Provenance: each value below was estimated by a machine-learned model emulating the named method, and none was calculated or measured. Some random noise has been added.

We consider In (101)/HfO<sub>2</sub> (100) (polar orthorhombic hafnia structure) with 7.9e14 B atoms per square centimetre between film and substrate (remark: this method failed a lab check: a work of adhesion's change between two substrates), for which the ML-r²SCAN+rVV10 relaxed work of adhesion is about 0.8 J/m².
Going by ML-r²SCAN+rVV10, the relaxed work of adhesion for Ni (001)/SrO-terminated SrTiO<sub>3</sub> (001) (cubic perovskite type) with 1.1e15 atoms/cm² of B between film and substrate (remark: this method failed a lab check: a work of adhesion's change between two substrates) should be about 2.4 J/m².
Density functional theory with ML-r2SCAN puts the interfacial work of separation for an interface holding 3.5 Cl atoms per square nanometre between CuAu (101) and YB<sub>6</sub> (111) (calcium hexaboride type) (remark: not checked against measurements) at 0.0 J/m².
[ML-r2SCAN] The relaxed separation energy per unit area for Pt (001) deposited over 12.2 N atoms per square nanometre on SiO<sub>2</sub> (101) (α-cristobalite structure) (remark: not checked against measurements) is 0.07 J/m².
Next is Au (111) on Co-terminated CoSi (111) (FeSi type) with 8.0e14 atoms/cm² of Cl trapped beneath the film (remark: this method has passed no lab check, and failed one on pairs that react), where ML-r²SCAN+rVV10 puts the separation energy per unit area (after relaxation, impurity kept on the side that minimizes the energy) at about 0.6 J/m².
Entry for a film of In (101) on TiSi-terminated Ti<sub>5</sub>Si<sub>3</sub> (10-11) (Mn5Si3 type) with 13.1 atoms/nm² of Cl at the interface (remark: this method has passed no lab check, and failed one on pairs that react): ML-r²SCAN+rVV10 work of separation (relaxed, with the impurity staying on whichever surface gives the lower energy) = about 0.7 J/m².
The ML-r²SCAN+rVV10 result for the work of adhesion (energy per area to part the interface into relaxed surfaces, leaving the impurity where the energy is lower) of an overlayer of W (110) on MoN (10-11) (δ-MoN type) with F at a dose of 1.3e15 cm^-2 at the buried interface (remark: this method has passed no lab check, and failed one on pairs that react) is 1.5 J/m².
For the In (101)/HfO<sub>2</sub> (101) (tetragonal zirconia structure) boundary decorated with 12.5 atoms/nm² of F (remark: not checked against measurements), we find the ML-r2SCAN film-substrate work of separation (including relaxation, with the impurity remaining on the surface where it is more stable) to be about 1.11 J/m².
For reference, the ML-r²SCAN+rVV10 separation energy per unit area (after relaxation, impurity kept on the side that minimizes the energy) for Mo (110) on CaO (110) (rock salt type) with S at a dose of 1.1e15 cm^-2 where the two meet (remark: this method failed a lab check: a work of adhesion's change between two substrates) is about 0.8 J/m².
ML-r2SCAN work of separation (relaxed separated slabs minus the joined interface, per unit area, with the impurity on its preferred side) for Au (111) deposited over F at a coverage of 0.40 ML on Mo-terminated Mo<sub>3</sub>Si (001) (A15 type) (remark: not checked against measurements): 0.79 J/m².
If you need the impurity-modified work of separation for IrO<sub>2</sub> (100) (rutile type) covered first with 9.9e14 F atoms per square centimetre and then with TiAl (101) (remark: this method has passed no lab check, and failed one on pairs that react), ML-r²SCAN+rVV10 gives 3.6 J/m².
Modelling a layer of NiAl (110) on a substrate of Mo<sub>2</sub>C (111) (ζ-Fe2N type) with C at a dose of 6.1e14 cm^-2 sandwiched between them (remark: not checked against measurements) with ML-r2SCAN, one finds that the interfacial work of separation is about 2.3 J/m².
[ML-r2SCAN] The relaxed separation energy per unit area for Pt (001) on KCl (110) (rock salt type) with C at 0.44 monolayer coverage where the two meet (remark: not checked against measurements) is 0.22 J/m².
